About these data: all values are estimated by a machine-learned model of the named method and are neither calculated nor measured. Some random noise has been added.

With estimated r2SCAN, the relaxed work of separation (cost per unit area of detaching the film, with the impurity on the more favourable face) for the Cd(0001)/V-ended aluminium diboride-type VB2(0001) junction incorporating Cl at an areal density of 7.4 nm^-2 (remark: not checked against measurements) is 0.1 J/m2.
The interfacial work of separation obtained with estimated r2SCAN for the interface between Pd(111) and α-cristobalite-type SiO2(101) containing F at 9.8 atoms per nm² (remark: not checked against measurements) is 0.68 J/m2.
Estimated r2SCAN+rVV10 puts the relaxed work of separation (impurity left on the energetically preferred surface) for N-ended ε-Fe2N-type Ta2N(11-21) coated with Mo(110), with S impurities at 2.0e14 cm⁻² at the boundary (remark: this method has passed no lab check, and failed one on pairs that react) at 2.67 J/m2.
Applied to the Ti interstitial trapped at the Se monovacancy in zinc-blende ZnSe, estimated HSE06 gives the binding energy (neutral pair relative to its separate neutral parts, positive if bound) as 2.3 eV.
We consider an overlayer of Pb(001) on TaSi2(11-21) (C40 structure) with S at 8.7 atoms per nm² at the buried interface (remark: this method has passed no lab check, and failed one on pairs that react), for which the estimated r2SCAN+rVV10 relaxed separation work (lower of the values for leaving the impurity on the film or on the substrate) is about 0.7 J/m².
For the relaxed film-substrate work of separation of the Al3Sc(111)/TiSi2(111) (C54 structure) stack with Mg at a dose of 4.5e14 cm^-2 between the layers (remark: this method has passed no lab check, and failed one on pairs that react), estimated r2SCAN+rVV10 yields 1.7 J/m2.
Our estimated HSE06 estimate of the binding energy (cost of moving the two defects far apart, all species neutral) for the nearest-neighbour configuration of a single H atom replacing Te and substitutional O on the Te site in CdTe is about 0.3 eV.
